Crystal, Symmetry, Case, Theory, Remark, Transition level ε(+/0) measured from the VBM [eV]
CdZnSe2, I-42d, Al on Zn's site, ML-DFT-HSE06, further charges may be stable, 1.89
AgInGeTe₄, "I-4, #82", Bi dopant on a Ge site, ML-DFT-HSE06, further charges may be stable, 0.46
barite (BaSO₄), -, C dopant on an O site, ML-r²SCAN with HSE06 band edges, further charges may be stable, 3.28
MgCN2, Pnnm, N vacancy, ML-r²SCAN+rVV10 with HSE06 band edges, further charges may be stable, 3.95